Learned estimates of DFT results for materials that may not exist (not calculations)

ZnO–In$_{0.3125}$Al$_{0.4375}$Ga$_{0.25}$N heterointerface grown on ZnO(10$\bar{1}$0) by ML-HSE06 + SOC (remark: this method failed a lab check) => valence band lineup (ZnO measured from In$_{0.3125}$Al$_{0.4375}$Ga$_{0.25}$N) 0.03 eV
In0.75Ga0.25As/Al0.9375Ga0.0625Sb on In0.375Al0.625As(001) by ML-HSE06 + SOC (remark: this method failed a lab check) => valence band lineup (In$_{0.75}$Ga$_{0.25}$As measured from Al$_{0.9375}$Ga$_{0.0625}$Sb) -0.45 eV
In$_x$Ga$_{1-x}$P (x = 0.5)–InAs heterointerface grown on GaAs(001) by ML-HSE06 + SOC (remark: this method failed a lab check) => valence band lineup (In$_{0.5}$Ga$_{0.5}$P measured from InAs) -0.80 eV
Al$_{0.875}$Ga$_{0.125}$As$_{0.3125}$Sb$_{0.6875}$–In$_{0.3125}$Al$_{0.4375}$Ga$_{0.25}$As heterointerface grown on InP(001) by ML-HSE06 + SOC (remark: this method failed a lab check) => valence band lineup (Al$_{0.875}$Ga$_{0.125}$As$_{0.3125}$Sb$_{0.6875}$ measured from In$_{0.3125}$Al$_{0.4375}$Ga$_{0.25}$As) 0.43 eV
In$_x$Ga$_{1-x}$As (x = 0.0625)–Hg$_x$Zn$_{1-x}$S (x = 0.5625) heterointerface grown on GaAs(001) by ML-HSE06 + SOC (remark: this method failed a lab check) => valence band lineup (In$_{0.0625}$Ga$_{0.9375}$As measured from Hg$_{0.5625}$Zn$_{0.4375}$S) 0.92 eV
Hg0.6875Zn0.1875Cd0.125S0.0625Te0.9375/Cd0.125Mg0.875Te on CdTe(110) by ML-HSE06 + SOC (remark: this method failed a lab check) => valence band lineup (Hg$_{0.6875}$Zn$_{0.1875}$Cd$_{0.125}$S$_{0.0625}$Te$_{0.9375}$ measured from Cd$_{0.125}$Mg$_{0.875}$Te) 0.89 eV
In$_x$Ga$_{1-x}$As (x = 0.25)–In$_{0.125}$Al$_{0.875}$As$_{0.75}$P$_{0.25}$ heterointerface grown on InP(110) by ML-HSE06 + SOC (remark: this method failed a lab check) => valence band lineup (In$_{0.25}$Ga$_{0.75}$As measured from In$_{0.125}$Al$_{0.875}$As$_{0.75}$P$_{0.25}$) 0.47 eV
In$_x$Al$_{1-x}$As (x = 0.875)–Al$_{0.1875}$Ga$_{0.8125}$As$_{0.0625}$Sb$_{0.9375}$ heterointerface grown on GaAs$_{0.3125}$Sb$_{0.6875}$(001) by ML-HSE06 + SOC (remark: this method failed a lab check) => valence band lineup (In$_{0.875}$Al$_{0.125}$As measured from Al$_{0.1875}$Ga$_{0.8125}$As$_{0.0625}$Sb$_{0.9375}$) -0.65 eV
In$_x$Ga$_{1-x}$As (x = 0.8125)–AlSb heterointerface grown on InP(001) by ML-HSE06 + SOC (remark: this method failed a lab check) => valence band lineup (In$_{0.8125}$Ga$_{0.1875}$As measured from AlSb) -0.37 eV
Al$_x$Ga$_{1-x}$Sb (x = 0.8125)–In$_x$Al$_{1-x}$P (x = 0.6875) heterointerface grown on GaSb(001) by ML-HSE06 + SOC (remark: this method failed a lab check) => valence band lineup (Al$_{0.8125}$Ga$_{0.1875}$Sb measured from In$_{0.6875}$Al$_{0.3125}$P) 0.56 eV
AlAs$_{1-x}$P$_x$ (x = 0.4375)–Ge heterointerface grown on Al$_{0.3125}$Ga$_{0.6875}$P(001) by ML-HSE06 + SOC (remark: this method failed a lab check) => valence band lineup (AlAs$_{0.5625}$P$_{0.4375}$ measured from Ge) -1.54 eV
In$_{0.9375}$Ga$_{0.0625}$As$_{0.9375}$Sb$_{0.0625}$–InP heterointerface grown on InAs(001) by ML-HSE06 + SOC (remark: this method failed a lab check) => valence band lineup (In$_{0.9375}$Ga$_{0.0625}$As$_{0.9375}$Sb$_{0.0625}$ measured from InP) 0.32 eV
InAs0.25P0.75/MgTe on Zn0.375Cd0.625Te(001) by ML-HSE06 + SOC (remark: this method failed a lab check) => valence band lineup (InAs$_{0.25}$P$_{0.75}$ measured from MgTe) 0.77 eV
In$_x$Ga$_{1-x}$P (x = 0.5625)–In$_x$Ga$_{1-x}$As (x = 0.3125) heterointerface grown on GaAs(001) by ML-HSE06 + SOC (remark: this method failed a lab check) => valence band lineup (In$_{0.5625}$Ga$_{0.4375}$P measured from In$_{0.3125}$Ga$_{0.6875}$As) -0.58 eV
In$_{0.25}$Al$_{0.75}$P$_{0.75}$Sb$_{0.25}$–In$_x$Al$_{1-x}$P (x = 0.5) heterointerface grown on GaAs(001) by ML-HSE06 + SOC (remark: this method failed a lab check) => valence band lineup (In$_{0.25}$Al$_{0.75}$P$_{0.75}$Sb$_{0.25}$ measured from In$_{0.5}$Al$_{0.5}$P) 0.64 eV
MgS$_{1-x}$Te$_x$ (x = 0.5625)–Cd$_{0.0625}$Mg$_{0.9375}$Se$_{0.9375}$Te$_{0.0625}$ heterointerface grown on InAs(110) by ML-HSE06 + SOC (remark: this method failed a lab check) => valence band lineup (MgS$_{0.4375}$Te$_{0.5625}$ measured from Cd$_{0.0625}$Mg$_{0.9375}$Se$_{0.9375}$Te$_{0.0625}$) 0.50 eV
In0.125Ga0.875As0.8125Sb0.1875/In0.625Ga0.375As0.9375P0.0625 on In0.75Ga0.25As(001) by ML-HSE06 + SOC (remark: this method failed a lab check) => valence band lineup (In$_{0.125}$Ga$_{0.875}$As$_{0.8125}$Sb$_{0.1875}$ measured from In$_{0.625}$Ga$_{0.375}$As$_{0.9375}$P$_{0.0625}$) 0.28 eV
In$_x$Ga$_{1-x}$As (x = 0.9375)–In$_x$Al$_{1-x}$Sb (x = 0.1875) heterointerface grown on GaSb(001) by ML-HSE06 + SOC (remark: this method failed a lab check) => valence band lineup (In$_{0.9375}$Ga$_{0.0625}$As measured from In$_{0.1875}$Al$_{0.8125}$Sb) -0.32 eV
Si$_{1-x}$Ge$_x$ (x = 0.34375)–Si$_{0.71875}$Ge$_{0.21875}$Sn$_{0.0625}$ heterointerface grown on GaAs(001) by ML-HSE06 + SOC (remark: this method failed a lab check) => valence band lineup (Si$_{0.65625}$Ge$_{0.34375}$ measured from Si$_{0.71875}$Ge$_{0.21875}$Sn$_{0.0625}$) 0.01 eV
Al$_{0.4375}$Ga$_{0.5625}$As$_{0.5}$Sb$_{0.5}$–In$_{0.1875}$Ga$_{0.8125}$As$_{0.1875}$Sb$_{0.8125}$ heterointerface grown on InP(001) by ML-HSE06 + SOC (remark: this method failed a lab check) => valence band lineup (Al$_{0.4375}$Ga$_{0.5625}$As$_{0.5}$Sb$_{0.5}$ measured from In$_{0.1875}$Ga$_{0.8125}$As$_{0.1875}$Sb$_{0.8125}$) -0.59 eV
InAs–Al$_x$Ga$_{1-x}$Sb (x = 0.875) heterointerface grown on GaAs(001) by ML-HSE06 + SOC (remark: this method failed a lab check) => valence band lineup (InAs measured from Al$_{0.875}$Ga$_{0.125}$Sb) -0.44 eV
In$_x$Al$_{1-x}$P (x = 0.375)–AlP$_{1-x}$Sb$_x$ (x = 0.3125) heterointerface grown on Al$_{0.375}$Ga$_{0.625}$P(001) by ML-HSE06 + SOC (remark: this method failed a lab check) => valence band lineup (In$_{0.375}$Al$_{0.625}$P measured from AlP$_{0.6875}$Sb$_{0.3125}$) -0.81 eV
In$_x$Ga$_{1-x}$P (x = 0.1875)–GaAs$_{1-x}$P$_x$ (x = 0.0625) heterointerface grown on GaAs(001) by ML-HSE06 + SOC (remark: this method failed a lab check) => valence band lineup (In$_{0.1875}$Ga$_{0.8125}$P measured from GaAs$_{0.9375}$P$_{0.0625}$) -0.33 eV
In$_{0.375}$Al$_{0.1875}$Ga$_{0.4375}$As–AlAs$_{1-x}$Sb$_x$ (x = 0.125) heterointerface grown on GaAs$_{0.1875}$P$_{0.8125}$(001) by ML-HSE06 + SOC (remark: this method failed a lab check) => valence band lineup (In$_{0.375}$Al$_{0.1875}$Ga$_{0.4375}$As measured from AlAs$_{0.875}$Sb$_{0.125}$) 0.32 eV
In$_x$Al$_{1-x}$P (x = 0.375)–AlAs$_{0.5}$P$_{0.1875}$Sb$_{0.3125}$ heterointerface grown on Al$_{0.75}$Ga$_{0.25}$As(001) by ML-HSE06 + SOC (remark: this method failed a lab check) => valence band lineup (In$_{0.375}$Al$_{0.625}$P measured from AlAs$_{0.5}$P$_{0.1875}$Sb$_{0.3125}$) -0.81 eV
GaAs/In0.875Ga0.125P on Ge(110) by ML-HSE06 + SOC (remark: this method failed a lab check) => valence band lineup (GaAs measured from In$_{0.875}$Ga$_{0.125}$P) 0.27 eV
In$_{0.25}$Ga$_{0.75}$As$_{0.25}$P$_{0.75}$–In$_x$Ga$_{1-x}$P (x = 0.125) heterointerface grown on GaAs(001) by ML-HSE06 + SOC (remark: this method failed a lab check) => valence band lineup (In$_{0.25}$Ga$_{0.75}$As$_{0.25}$P$_{0.75}$ measured from In$_{0.125}$Ga$_{0.875}$P) 0.03 eV
GaAs$_{1-x}$Sb$_x$ (x = 0.25)–In$_x$Ga$_{1-x}$P (x = 0.375) heterointerface grown on GaAs(001) by ML-HSE06 + SOC (remark: this method failed a lab check) => valence band lineup (GaAs$_{0.75}$Sb$_{0.25}$ measured from In$_{0.375}$Ga$_{0.625}$P) 0.82 eV
In$_x$Ga$_{1-x}$As (x = 0.6875)–In$_{0.5}$Al$_{0.5}$As$_{0.875}$Sb$_{0.125}$ heterointerface grown on InP(001) by ML-HSE06 + SOC (remark: this method failed a lab check) => valence band lineup (In$_{0.6875}$Ga$_{0.3125}$As measured from In$_{0.5}$Al$_{0.5}$As$_{0.875}$Sb$_{0.125}$) 0.11 eV
InP/In0.125Al0.875As0.6875P0.3125 on InP(001) by ML-HSE06 + SOC (remark: this method failed a lab check) => valence band lineup (InP measured from In$_{0.125}$Al$_{0.875}$As$_{0.6875}$P$_{0.3125}$) -0.06 eV
Hg$_x$Mg$_{1-x}$Se (x = 0.625)–Hg$_x$Cd$_{1-x}$Se (x = 0.1875) heterointerface grown on Hg$_{0.25}$Cd$_{0.75}$Se(110) by ML-HSE06 + SOC (remark: this method failed a lab check) => valence band lineup (Hg$_{0.625}$Mg$_{0.375}$Se measured from Hg$_{0.1875}$Cd$_{0.8125}$Se) 0.01 eV
In$_x$Al$_{1-x}$As (x = 0.875)–In$_x$Al$_{1-x}$As (x = 0.625) heterointerface grown on InP(001) by ML-HSE06 + SOC (remark: this method failed a lab check) => valence band lineup (In$_{0.875}$Al$_{0.125}$As measured from In$_{0.625}$Al$_{0.375}$As) 0.20 eV